Machine-learning estimates, not calculations

wurtzite GaN (P63mc), Y on the Ga sublattice directly beside the Mn_Ga substitutional defect | ML-predicted HSE06 | binding energy (positive if they attract) (Fermi level at mid-gap): 0.24 eV
zircon (ZrSiO4), B substituting for Si in the first coordination shell of a single Ca atom replacing Zr | surrogate HSE06 | fixed-charge binding energy for B_Si(+1) + Ca_Zr(0) → B_Si–Ca_Zr(+1): 1.18 eV
wurtzite AlN, nearest-neighbor pair of In substituting for Al and a Ge_Al substitution | surrogate HSE06 | binding energy with pair and constituents neutral: 0.12 eV
α-Al2O3, Sn occupying one Al site and Cl substituting for O side by side | estimated HSE06 | binding energy (positive if they attract) (Fermi level at the valence band's top): -0.41 eV
monoclinic HfO2, In occupying one Hf site and a single Ni interstitial on neighbouring sites | ML-HSE06 | binding energy (positive if they attract) (between neutral defects): 3.32 eV
wurtzite ZnO, complex of scandium at a zinc site and silicon replacing a zinc atom | ML-predicted HSE06 | association energy for Sc_Zn(+1) + Si_Zn(+2) → Sc_Zn–Si_Zn(+3): -0.92 eV
α-quartz SiO2, S on the O sublattice paired with a single F interstitial at nearest-neighbour distance | ML-estimated HSE06 | binding energy for S_O(+1) + F_i(+1) → S_O–F_i(+2): 2.76 eV
zinc-blende SiGe, nearest-neighbor pair of a Li_i interstitial and an extra, interstitial iron atom, an ordered alloy | ML-estimated HSE06 | binding energy for Fe_i(+1) + Li_i(+1) → Fe_i–Li_i(+2): -0.14 eV
rutile GeO2, fluorine atom occupying an oxygen site next to a Ti_Ge substitution | estimated HSE06 | equilibrium binding energy at the conduction band's bottom: 0.12 eV
rhombohedral LaAlO3 (R-3c), Lu on the Al sublattice and substitutional Sc on the La site side by side | ML-estimated HSE06 | pair binding energy (Lu_Al(+1) + Sc_La(0) → Lu_Al–Sc_La(+1)): 0.47 eV
tungstenite (WS2) (P63/mmc), single Ga atom replacing W as a nearest neighbour of a single In atom replacing W | ML-predicted HSE06 | binding energy (positive if they attract) (Ga_W(-1) + In_W(-2) → Ga_W–In_W(-3)): -0.79 eV
4H-SiC (P63mc), nearest-neighbour configuration of interstitial Cl and substitutional Pt on the C site | surrogate HSE06 | binding energy (positive if they attract) (Pt_C(-1) + Cl_i(+1) → Pt_C–Cl_i(0)): 1.6 eV